Surrogate-model predictions

{"formula": "alpha-quartz SiO₂", "case": "C–K complex (CSi–KSi)", "xc": "ML-estimated DFT-HSE06", "association energy (positive means attraction) for C_Si⁺ + K_Si⁺ ⇌ (C_Si-K_Si)²⁺ [eV]": 1.55}
{"formula": "CuAu-I ordered InGaAs₂", "sg": "P4̄m2", "case": "As–Sn complex (AsGa–SnIn), an ordered alloy", "xc": "ML-predicted DFT-HSE06", "remark": "shallow levels aren't counted", "(2+/+) level's depth below the conduction band minimum [eV]": 0.34}
{"formula": "BN", "sg": "F-43m", "case": "Ge on B's site next to Sc on B's site", "xc": "ML-predicted DFT-HSE06", "association energy (positive means attraction) for Ge_B⁻ + Sc_B⁰ ⇌ (Ge_B-Sc_B)⁻ [eV]": 0.61}
{"formula": "rhombohedral LaAlO3", "sg": "R-3c", "case": "Mn on La's site next to a vacancy of Al", "xc": "ML-predicted DFT-HSE06", "remark": "shallow levels aren't counted", "(2−/3−) level relative to the valence band maximum [eV]": 1.72}